These calculated values have been blurred a little, so none is exact

At the approximate HSE06 level, the nearest-neighbour configuration of the Al vacancy and F occupying one O site in θ-Al2O3 shows a ε(-1/-2) − E_V of 1.54 eV.

At the approximate HSE06 level, the H_i defect paired with a vacant Hf site at nearest-neighbour distance in HfZrO4 in Pc (an ordered alloy) (remark: the host may rearrange around v_Hf–H_i(+2); a lower state of v_Hf–H_i(+2) may be missing; the host may rearrange around v_Hf–H_i(+1)) shows a thermodynamic charge transition level (+2/+1) from the valence band of 0.66 eV.

According to approximate HSE06, carbon replacing a sulfur atom paired with substitutional fluorine on the sulfur sublattice in bulk 2H-MoS2 has a thermodynamic charge transition level (-1/-2) from the valence band of 1.66 eV.

According to approximate HSE06, the Si_Hf-O_i pair in polar orthorhombic HfO2 has a ε(0/-2) above the valence band maximum of 1.79 eV.

According to approximate HSE06, the C_As-V_As pair in zinc-blende GaAs has a +2/0 charge-state transition energy above the VBM of 0.54 eV.